Surrogate-model predictions

tetragonal Cr5B3(001) grown on tetragonal BaWO4(001) | ML-predicted r²SCAN+rVV10 (remark: this method failed a lab check: work of separation) | work of separation 1.86 J/m²
Ca(111) on Al-ended LiAlO2(101) (γ-LiAlO2 structure) | ML-predicted r²SCAN+rVV10 (remark: this method failed a lab check: a work of adhesion's change between two substrates) | work of separation 2.21 J/m²
tetragonal Ir3Si(001) grown on orthorhombic inverse perovskite Sr3SiO(010) | ML-predicted r²SCAN+rVV10 (remark: this method failed a lab check: work of separation) | work of separation 2.16 J/m²
P63/mmc Zn(0001) on P42/mnm SnO2(100) | ML-predicted r²SCAN+rVV10 (remark: this method failed a lab check: work of separation) | work of separation 0.89 J/m²
R-3m Tl2O(0001) on C2/c ZrMo2O8(11-1) | ML-predicted r²SCAN+rVV10 | work of separation 0.37 J/m²
tetragonal Na2HgO2(001) grown on tetragonal BaSe3(001) | ML-predicted r²SCAN+rVV10 | work of separation 0.25 J/m²
tetragonal NbPd3(001) grown on tetragonal AlInAs2(100) [zincblende (110)] | ML-predicted r²SCAN+rVV10 (remark: this method failed a lab check: work of separation) | work of separation 2.48 J/m²
rhombohedral NaScO2(10-14) grown on cubic ZrO2(111) | ML-predicted r²SCAN+rVV10 | work of separation 1.08 J/m²
Pm-3m VTc(100) on Pm-3m HoHg(111) | ML-predicted r²SCAN+rVV10 | work of separation 3.38 J/m²
Sb(0001) deposited on ZnWO4(010) (wolframite type) | ML-predicted r²SCAN+rVV10 (remark: this method failed a lab check: a work of adhesion's change between two substrates) | work of separation 0.3 J/m²
P4/mmm Sr2Nb5O9(001) on Fm-3m YSb(100) | ML-predicted r²SCAN+rVV10 | work of separation 0.88 J/m²
P63/mcm Ta5N6(0001) on Fm-3m InTe(111) | ML-predicted r²SCAN+rVV10 | work of separation 2.17 J/m²